Surrogate-model predictions

We ran ML-HSE06 on a substitutional zinc impurity at the gallium site paired with a substitutional fluorine impurity at the arsenic site in zinc-blende GaAs [F-43m, #216] and found that its E_bind (positive = bound) for (F_As-Zn_Ga)[-] from F_As[0] + Zn_Ga[-] is 0.5 eV.

We ran ML-predicted HSE06 on a carbon interstitial paired with a substitutional tantalum impurity at the tin site in rutile SnO2 and found that its E_bind (positive = bound) for EF = Ev + Eg/2 is -0.96 eV.